InGaP (68.75% In)/InAlAs (18.75% In) heterojunction grown on InP(110) by ML-HSE06 + SOC (remark: this method failed a lab check) → valence-band edge of the first layer above that of the second layer -0.03 eV
HfRh–Ga2AsP (110) interface by ML-r²SCAN → areal energy density of the interface 0.38 J/m2
ThIn2O3 (space group P1) by ML-r²SCAN → estimated band gap 0.00 eV
a-(In2O3)0.235(SnO2)0.432(ZrO2)0.333 by ML-r2SCAN+rVV10 (remark: a learned potential made the glass) → mass density ρm 6.35 g/cm^3